Surrogate-model predictions

Q: What does ML-estimated r2SCAN+rVV10 give for hexagonal Zr$_2$InN(10$\bar{1}$0) grown on cubic Si(111) (remark: this method failed a lab check: work of separation)?
A: The work of separation is 2.2 J/m².

Task: estimate the ML-estimated r2SCAN+rVV10 result for cubic SrMg(100) grown on rhombohedral NaInSe$_2$(01$\bar{1}$2) (remark: this method failed a lab check: work of separation).
Answer: work of separation 2.1 J/m²

Q: What does ML-estimated r2SCAN+rVV10 give for Fm-3m NaCl(100) on Fm-3m CsH(100)?
A: The work of separation is 0.2 J/m².

Task: estimate the ML-estimated r2SCAN+rVV10 result for tetragonal ZrH$_2$(112) grown on cubic LuS(100).
Answer: work of separation 1.3 J/m²

Task: estimate the ML-estimated r2SCAN+rVV10 result for P42/mnm IrO2(100) on Immm V3B4(001).
Answer: work of separation 5.3 J/m²

Q: What does ML-estimated r2SCAN+rVV10 give for P-3m1 Ag2F(01-11) on R-3m RbYS2(10-14) (remark: this method failed a lab check: work of separation)?
A: The work of separation is 0.9 J/m².

Q: What does ML-estimated r2SCAN+rVV10 give for cubic C(110) grown on orthorhombic ZnGeN$_2$(010)?
A: The work of separation is 2.4 J/m².

Task: estimate the ML-estimated r2SCAN+rVV10 result for P3112 V6C5(0001) on Pm-3m Ti3InN(111).
Answer: work of separation 5.4 J/m²

Q: What does ML-estimated r2SCAN+rVV10 give for P-62m Pd2Si(10-10) on Pnma SrGd2O4(001) (remark: this method failed a lab check: work of separation)?
A: The work of separation is 1.5 J/m².

Task: estimate the ML-estimated r2SCAN+rVV10 result for the interface between In(101) and PdCoO$_2$(01$\bar{1}$2) (remark: this method has passed no lab check, and failed one on pairs that react).
Answer: work of separation 1.5 J/m²

Q: What does ML-estimated r2SCAN+rVV10 give for P4/mmm CoPt(001) on I-42d CdGeAs2(110) (remark: this method failed a lab check: work of separation)?
A: The work of separation is 2.9 J/m².

Task: estimate the ML-estimated r2SCAN+rVV10 result for tetragonal TaRu(101) grown on tetragonal CuInTe$_2$(103) (remark: this method failed a lab check: work of separation).
Answer: work of separation 2.2 J/m²

Task: estimate the ML-estimated r2SCAN+rVV10 result for cubic LuNiSb(110) grown on cubic Cs$_2$TeCl$_6$(110).
Answer: work of separation 1.5 J/m²

Q: What does ML-estimated r2SCAN+rVV10 give for tetragonal TiAl(101) grown on cubic NiAl(110)?
A: The work of separation is 3.3 J/m².

Q: What does ML-estimated r2SCAN+rVV10 give for rhombohedral CuGaO$_2$(01$\bar{1}$2) grown on tetragonal Ba$_3$In$_2$O$_6$(001)?
A: The work of separation is 1.1 J/m².

Q: What does ML-estimated r2SCAN+rVV10 give for orthorhombic SrH$_2$(011) grown on rhombohedral Ba$_2$BiSbO$_6$(11$\bar{2}$0)?
A: The work of separation is 1.6 J/m².